Values estimated by a neural network for materials that may not exist.

Crystal & Symmetry & Functional & Elastic stiffness C11 [GPa] \\
\hline
monoclinic Al2Pd8Mg & C2/m & ML-DFT (r2SCAN) & 227 \\